Estimates for ideal, clean interfaces

RbTmS2(0001)/silicon(110) interface by ML-r2SCAN+rVV10 -> work of separation W_sep 0.3 J m⁻²
gadolinium oxide (110)/yttrium scandate (100) interface by ML-r2SCAN+rVV10 -> work of separation W_sep 2 J m⁻²
PrPt2(100)/distrontium silicide (001) interface by ML-r2SCAN+rVV10 (remark: this method failed a lab check: work of separation) -> work of separation W_sep 2 J m⁻²
Cu6Sn5(110)/CoPt(100) interface by ML-r2SCAN+rVV10 -> work of separation W_sep 3.3 J m⁻²
lanthanum dihydride (110)/rubidium hexachlorostannate (110) interface by ML-r2SCAN+rVV10 (remark: this method failed a lab check: work of separation) -> work of separation W_sep 1.6 J m⁻²
F-43m BP(110) on F-43m BeSe(110) by ML-r2SCAN+rVV10 -> work of separation W_sep 0.7 J m⁻²
PtCoO2(01-12)/tantalum digermanide (10-11) interface by ML-r2SCAN+rVV10 -> work of separation W_sep 2.2 J m⁻²
P6222 TaGe2(0001) on Pm-3m BaZrO3(100) by ML-r2SCAN+rVV10 (remark: this method failed a lab check: work of separation) -> work of separation W_sep 1.6 J m⁻²
Fm-3m Fe3Al(110) on I4/mmm Pt2Si(112) by ML-r2SCAN+rVV10 -> work of separation W_sep 4.2 J m⁻²
tetragonal yttrium disilicide (001)/ruthenium monosilicide (110) interface by ML-r2SCAN+rVV10 (remark: this method failed a lab check: work of separation) -> work of separation W_sep 2.9 J m⁻²
copper(100)/titanium dioxide (112) [I41/amd] interface by ML-r2SCAN+rVV10 (remark: this method failed a lab check: work of separation) -> work of separation W_sep 0.8 J m⁻²
germanium selenide (100)/Zr2N2S(0001) interface by ML-r2SCAN+rVV10 -> work of separation W_sep 0.5 J m⁻²